Estimated by a model fitted to DFT

With ML-predicted hybrid DFT (HSE06), we obtain for the B_Si-Ta_C complex in 4H-SiC an association energy for (B_Si–Ta_C) (q = 0) formed from B_Si (q = -1) + Ta_C (q = +1) (isolated defects minus complex) of 1.94 eV.
With surrogate hybrid DFT (HSE06), we obtain for the Na_Ce-Ni_Ce complex in cubic CeO2 an association energy for (Na_Ce–Ni_Ce) (q = -1) formed from Na_Ce (q = -1) + Ni_Ce (q = 0) (isolated defects minus complex) of 0.98 eV.
With ML-estimated hybrid DFT (HSE06), we obtain for B on Ga's site next to N on O's site in InGaZnO4 (P2/m) (an ordered alloy) an association energy for neutral pair from neutral constituents (isolated defects minus complex) of 0.15 eV.
With surrogate hybrid DFT (HSE06), we obtain for the Li_i-O_i complex in α-quartz SiO2 (P3221, no. 154) an association energy for (Li_i–O_i) (q = -1) formed from Li_i (q = +1) + O_i (q = -2) (isolated defects minus complex) of 3.05 eV.